Estimates for ideal, clean interfaces

crystal, method, W_sep [J m-2]
P6/mmm SrPd5(0001) on I4/mcm CoSn2(110), ML-estimated r2SCAN+rVV10, 3.49
Pa-3 RuS2(100) on P-4m2 AlInP2(001) [zincblende (100)], ML-estimated r2SCAN+rVV10, 1.33
anti-K2NiF4-type Ca4Bi2O(001)/trigonal AgScSe2(10-10) interface, ML-estimated r2SCAN+rVV10, 0.54
tetragonal MgF2(110)/cubic ZnS(110) interface, ML-estimated r2SCAN+rVV10, 0.34